According to ML-r2SCAN with HSE06 band edges, V3Rh on BP(001) (remark: this method failed a lab check) has an electron barrier height of 1.09 eV.
According to ML-r2SCAN with HSE06 band edges, a film of Ti3Au on AlGaN2 (0001) (remark: this method failed a lab check) has an electron barrier height of 0.76 eV.